Estimates, from a fitted model

# ML-estimated surface electron affinity [eV]; ML-estimated volume per atom [Å³]; ML-estimated enthalpy of formation from the elements [eV/at.]; ML-estimated bulk modulus [GPa]
CsPd | 1.46 36 -0.08 18.9
As6P2S8.1 | 3.73 25 -0.19 11.3
Rb7Os3Br19 | 4.65 32 -1.2 13.4
TeSBr6O20 | 4.30 15.9 -0.22 19.4
NbBiBr8 | 4.61 33 -0.8 11.9
K3Cd2Zn4As2Sb3 | 2.66 26 -0.40 34.3
Zn0.66Sn1.34N2 | 4.48 13.5 -0.07 137
ordered Cs0.5K0.5Na2Sb | 1.66 31 -0.53 19.4